ML-r2SCAN and r2SCAN+rVV10 gives Na6TaNbS8 [P-4m2] a birefringence of 0.013.